Surrogate-model predictions

{"compound": "TiO₂(101) (I4₁/amd)/ZnGeN₂(010) (Pna2₁) interface", "method": "surrogate r2SCAN+rVV10", "work of separation [J/m²]": 1.09}
{"compound": "P63/mmc NbSe2(0001) on Fm-3m KCl(100)", "method": "surrogate r2SCAN+rVV10", "remark": "this method failed a lab check: work of separation", "work of separation [J/m²]": 0.26}
{"compound": "B₆O(0001) (R3̄m)/MgF₂(101) (P4₂/mnm) interface", "method": "surrogate r2SCAN+rVV10", "work of separation [J/m²]": 1.17}
{"compound": "C2/c Ba2ZnO3(001) on I-42d MgGeAs2(100)", "method": "surrogate r2SCAN+rVV10", "work of separation [J/m²]": 1.36}